Estimates from a network trained on simulations.

Within ML-r²SCAN with HSE06 band edges, the LuSi/AlN (101̄0) metal-semiconductor junction (remark: this method failed a lab check) is found to have a p-type barrier height of 3.12 eV.